# Predictions of a model fitted to DFT for known or invented materials (not simulated directly)

With ML-r2SCAN with HSE06 band edges, we obtain for a nitrogen atom occupying an oxygen lattice site (NO) in WAlO4 (space group C2/m, no. 12) (remark: further charges may be stable) an acceptor ionization energy (0/1-) of 1.48 eV.
With ML-HSE06, we obtain for Si on P's site in BaCaAl5P5 (space group P-1) (remark: further charges may be stable) an acceptor ionization energy (0/1-) of 0.17 eV.
With ML-HSE06, we obtain for a cadmium-on-calcium antisite defect (CdCa) in Cd2CaAs2 (space group P-3m1, no. 164) (remark: further charges may be stable) an acceptor ionization energy (0/1-) of 1.08 eV.
Calculations on a germanium atom occupying an oxygen lattice site (GeO) in GaInAg2O4 (space group P-3m1, no. 164) with ML-r2SCAN with HSE06 band edges (remark: further charges may be stable) yield an acceptor ionization energy (0/1-) of 1.64 eV.
With ML-r2SCAN with HSE06 band edges, we obtain for a magnesium atom occupying a gallium lattice site (MgGa) in Ga5P3Se3 (space group Pmm2, no. 25) (remark: further charges may be stable) an acceptor ionization energy (0/1-) of 0.44 eV.
With ML-r2SCAN with HSE06 band edges, we obtain for O on Cl's site in Ag3P4Se3Cl3 (space group Pnma) (remark: further charges may be stable) an acceptor ionization energy (0/1-) of 0.95 eV.
Calculations on a tellurium atom occupying an iodine lattice site (TeI) in zirconium diiodide (space group P21/m, no. 11) with ML-HSE06 (remark: further charges may be stable) yield an acceptor ionization energy (0/1-) of 0.47 eV.
Calculations on K on Ba's site in BaMg2Bi2 (space group P-3m1) with ML-HSE06 (remark: further charges may be stable) yield an acceptor ionization energy (0/1-) of 0.01 eV.